Values estimated by a neural network for possibly hypothetical materials (not simulated directly)

With ML-r2SCAN, we obtain for a-Mg-Si-O-N (cation ratio Mg:Si = 64:36, N/(N+O) = 0.4) (remark: a learned potential made the glass) a predicted band gap E<sub>g</sub> including band-tail states of 2.9 eV.

With ML-HSE06, we obtain for a-Si<sub>0.74</sub>Mg<sub>0.26</sub>O<sub>x</sub> (remark: a learned potential made the glass) a predicted band gap E<sub>g</sub> including band-tail states of 5.6 eV.

With ML-HSE06, we obtain for a-Si–Sb–Se–S (14 at.% Si, 20 at.% Sb, 40 at.% Se and 26 at.% S) (remark: a learned potential made the glass) a predicted electronic gap not counting tail states of 2.5 eV.

Calculations on a-SiLaO<sub>x</sub> (Si:La = 85:15) with ML-HSE06 (remark: a learned potential made the glass) yield a predicted band gap E<sub>g</sub> including band-tail states of 5.9 eV.

Calculations on a-Ta<sub>0.4</sub>Y<sub>0.31</sub>Mg<sub>0.24</sub>Si<sub>0.05</sub>O<sub>x</sub> with ML-r2SCAN (remark: a learned potential made the glass) yield a predicted band gap E<sub>g</sub> including band-tail states of 4.0 eV.

With ML-HSE06, we obtain for a-Ga–Si–Se (12 at.% Ga, 15 at.% Si and 73 at.% Se) (remark: a learned potential made the glass) a predicted electronic gap not counting tail states of 2.2 eV.

With ML-r2SCAN, we obtain for a-Sc-Si-O-N (cation ratio Sc:Si = 63:37, N/(N+O) = 0.4) (remark: a learned potential made the glass) a predicted band gap E<sub>g</sub> including band-tail states of 3.0 eV.

With ML-r2SCAN, we obtain for amorphous Si60Ta35Y5 oxide (remark: a learned potential made the glass) a predicted band gap E<sub>g</sub> including band-tail states of 4.0 eV.

With ML-r2SCAN, we obtain for a-Al-Si-Sc-O-N (cation ratio Al:Si:Sc = 57:22:21, N/(N+O) = 0.37) (remark: a learned potential made the glass) a predicted band gap E<sub>g</sub> including band-tail states of 3.1 eV.

Calculations on a-As–Se (62 at.% As and 38 at.% Se) with ML-HSE06 (remark: a learned potential made the glass) yield a predicted electronic gap not counting tail states of 1.9 eV.

With ML-r2SCAN, we obtain for a-Si<sub>0.5</sub>Sc<sub>0.29</sub>Ta<sub>0.21</sub>O<sub>x</sub> (remark: a learned potential made the glass) a predicted band gap E<sub>g</sub> including band-tail states of 4.0 eV.

Calculations on a-SiAlLaO<sub>x</sub> (Si:Al:La = 79:18:3) with ML-r2SCAN (remark: a learned potential made the glass) yield a predicted band gap E<sub>g</sub> including band-tail states of 4.6 eV.

Calculations on a-Si-Ta-Y-O-N (cation ratio Si:Ta:Y = 51:27:22, N/(N+O) = 0.36) with ML-HSE06 (remark: a learned potential made the glass) yield a predicted band gap E<sub>g</sub> including band-tail states of 3.7 eV.

With ML-HSE06, we obtain for amorphous La48Si44Y8 oxide (remark: a learned potential made the glass) a predicted band gap E<sub>g</sub> including band-tail states of 5.6 eV.

With ML-HSE06, we obtain for a-Mg<sub>0.52</sub>Si<sub>0.27</sub>Al<sub>0.21</sub>O<sub>x</sub> (remark: a learned potential made the glass) a predicted band gap E<sub>g</sub> including band-tail states of 5.1 eV.

With ML-r²SCAN+D3, we obtain for a-Si–As–Te–Se (4 at.% Si, 4 at.% As, 66 at.% Te and 26 at.% Se) (remark: a learned potential made the glass) a predicted electronic gap not counting tail states of 1.0 eV.

Calculations on a-Bi–Si–S (21 at.% Bi, 15 at.% Si and 64 at.% S) with ML-HSE06 (remark: a learned potential made the glass) yield a predicted electronic gap not counting tail states of 2.7 eV.

With ML-r²SCAN+D3, we obtain for a-Ge–Sb–Te (35 at.% Ge, 3 at.% Sb and 62 at.% Te) (remark: a learned potential made the glass) a predicted electronic gap not counting tail states of 0.9 eV.

With ML-r²SCAN+D3, we obtain for a-Ge–As–Se–S (22 at.% Ge, 15 at.% As, 7 at.% Se and 56 at.% S) (remark: a learned potential made the glass) a predicted electronic gap not counting tail states of 2.2 eV.

Calculations on amorphous As33Ga29Sb3Te35 with ML-HSE06 (remark: a learned potential made the glass) yield a predicted electronic gap not counting tail states of 1.6 eV.

With ML-r2SCAN, we obtain for a-Y<sub>0.44</sub>Si<sub>0.36</sub>Sc<sub>0.12</sub>Al<sub>0.08</sub>O<sub>x</sub> (remark: a learned potential made the glass) a predicted band gap E<sub>g</sub> including band-tail states of 4.5 eV.

With ML-r2SCAN, we obtain for a-Mg<sub>0.47</sub>Y<sub>0.34</sub>Ta<sub>0.19</sub>O<sub>x</sub> (remark: a learned potential made the glass) a predicted band gap E<sub>g</sub> including band-tail states of 4.0 eV.

With ML-r2SCAN, we obtain for a-Al-Ge-O-N (cation ratio Al:Ge = 61:39, N/(N+O) = 0.28) (remark: a learned potential made the glass) a predicted band gap E<sub>g</sub> including band-tail states of 2.9 eV.

Calculations on amorphous La59Si35Ta6 oxide with ML-HSE06 (remark: a learned potential made the glass) yield a predicted band gap E<sub>g</sub> including band-tail states of 5.5 eV.